* Cl6 Cs5 In1 [C2/m, #12]: ML-r²SCAN+rVV10 distance to the next conduction band 0.29 eV
* Cl7 Hg2 K1 Rb2 [I4/mmm, #139]: ML-r²SCAN+rVV10 distance to the next conduction band 0.97 eV
* Cr1 In3 S6 [P2_1/m, #11]: ML-r²SCAN+rVV10 distance to the next conduction band 0.05 eV
* C38H8F20Mo2Nb2O8 [P-1, #2]: ML-r²SCAN+rVV10 distance to the next conduction band 0.32 eV